Estimated by a model fitted to DFT

| Compound | Space group | System | Method | Result |
|---|---|---|---|---|
| ZrSiO4 | I41/amd | +1 state of Pt_i, zircon-type | ML-estimated HSE06 | long-range migration barrier 0.67 eV |
| TaC | Fm-3m | P substituting C and migrating via a C vacancy, rock-salt | ML-r2SCAN | activation energy for migration 3.77 eV |
| zinc-blende AlAs | - | -1 state of vacancy-mediated F_As (V_As partner) | ML-r2SCAN | migration barrier 2.91 eV |
| C | Fd-3m | interstitial Br diffusion, diamond-cubic, charge +3 | ML-HSE06 | migration energy 5.17 eV |
| Ge | - | interstitial Nb atoms, q = +2, diamond-cubic | ML-estimated r2SCAN | migration enthalpy 1.53 eV |
| GaSb | F-43m | calcium migration by the interstitial mechanism, zinc-blende, charge +2 | ML-r2SCAN | migration enthalpy 1.29 eV |
| zinc-blende ZnTe | - | Si on interstitial sites in the +4 charge state | estimated HSE06 | migration barrier 1.42 eV |
| rhombohedral YOF | - | interstitial Zr atoms, q = 0 | surrogate r2SCAN | rate-limiting migration barrier 1.74 eV |
| cubic ZnS (zinc sulfide) | #216 | vanadium hopping between interstitial positions, zinc-blende, +2 charge state | ML-HSE | migration barrier 1.23 eV |
| Y3Al5O12 | Ia-3d | Mo_int [+2], garnet | ML-estimated r2SCAN | energy barrier for diffusion (excluding formation) 1.24 eV |
| WSe2 | P63/mmc | Cr on interstitial sites, q = +2, bulk 2H | ML-estimated r2SCAN | diffusion barrier 1.04 eV |
| HfSiO4 | - | Au interstitial carrying total charge 0, zircon-type | ML-HSE06 | rate-limiting migration barrier 0.25 eV |